Learned estimates of DFT results for possibly hypothetical materials (not first-principles results):

formula, space group, functional, result
LuCrO₄F, "P2₁/c, no. 14", ML-r2SCAN+U, ΔHf -2.8 eV atom⁻¹
ScGe/GaN(000-1), -, ML-r2SCAN, interface energy per unit area 0.3 J/m^2